Throughout this document, values are a machine-learned model's estimates of what the named functional would produce, not calculations or measurements. Some random noise has been added.

The short answer is that the ML-predicted HSE06 pair dissociation energy (energy needed to split the neutral pair into isolated neutral defects) for the nearest-neighbour pair of one Pt atom in an interstitial position and a single Co interstitial in rock-salt MgO is 2.75 eV.
Our ML-predicted HSE06 estimate of the binding energy (separated minus paired, all defects neutral) for an interstitial Ru atom as a nearest neighbour of a single B interstitial in CeO2 is about 0.4 eV.
For an interstitial O atom and the Co_i defect on neighbouring sites in wurtzite GaN, the neutral complex binding energy expected from ML-predicted HSE06 is about 3.29 eV.
Next is a defect pair in rutile TiO2 with Hf occupying one Ti site next to Si at a site normally held by O (remark: all defects neutral), where ML-predicted HSE06 puts the defect-defect binding energy at -0.35 eV.
The entry for a complex of one vanadium atom in an interstitial position and W substituting for Sn at nearest-neighbour separation in rutile SnO2 records the ML-predicted HSE06 neutral binding energy (referenced to the two isolated neutral defects, positive if pairing is favoured) as 1.5 eV.
